Surrogate-model predictions

According to ML-predicted r2SCAN, Bi migration by the interstitial mechanism in ZrSiO4 (I41/amd) (zircon-type, charge +1) has a migration barrier of 0.34 eV. According to ML-predicted r2SCAN, Cl migration by the vacancy mechanism in GaN (P63mc) (wurtzite, on N's site, paired with a vacancy of N, charge +3) has a migration barrier of 3.9 eV. At the estimated r2SCAN level, Ni migration by the interstitial mechanism in BAs (F-43m) (zinc-blende, charge +1) shows a migration barrier of 1.16 eV. According to ML-predicted HSE06, As_{i} diffusion in cuprite dicopper oxide (Pn-3m) (q = +3) has a migration barrier of 1.02 eV. According to estimated HSE06, vacancy-mediated Zr diffusion on the Zn sublattice in wurtzite zinc(II) oxide (P63mc) (q = 0) has a migration barrier of 1.54 eV. According to estimated HSE06, Ti migration by the interstitial mechanism in ZnTe (F-43m) (zinc-blende, charge +4) has a migration barrier of 1.55 eV. At the estimated r2SCAN level, F migration by the interstitial mechanism in SrTiO3 (I4/mcm) (tetragonal, charge -1) shows a migration barrier of 0.92 eV. At the ML-r2SCAN level, Bi migration by the interstitial mechanism in LiTaO3 (R3c) (rhombohedral, charge +3) shows a migration barrier of 2.06 eV. At the estimated r2SCAN level, Hf migration by the interstitial mechanism in BeO (P63mc) (wurtzite, charge 0) shows a migration barrier of 1.82 eV. According to surrogate r2SCAN, C_{i} diffusion in rhombohedral yttrium oxide fluoride (R-3m) (q = +2) has a migration barrier of 1.19 eV. At the surrogate HSE06 level, Pt migration by the interstitial mechanism in ZnSe (F-43m) (zinc-blende, charge 0) shows a migration barrier of 0.74 eV. At the ML-predicted HSE06 level, Mn_{i} diffusion in ordered ferroelectric hafnium zirconate (Pc) (q = +1) shows a migration barrier of 2.13 eV.